Approximate values from a learned model for known or invented materials.

YAlO3/YSc0.5Lu0.5O3 heterojunction, (001) orientation, at the in-plane lattice constant of K0.5Ag0.5TaO3 | an ML model of a dielectric-dependent hybrid with spin–orbit coupling (remark: this method failed a lab check) | conduction band offset (second layer relative to the first layer): 0.15 eV
Cs2Li2TiSe4 [C222, No. 21] | ML-HSE06 | estimated E_gap: 2.83 eV